Approximate values from a learned model for known or invented materials (not calculations)

Calculations on amorphous Te₀.₄₅Al₀.₃₆La₀.₁₂Mg₀.₀₇Ox with ML-r2SCAN+rVV10 (remark: a learned potential made the glass) yield a Young's modulus E of 68 GPa.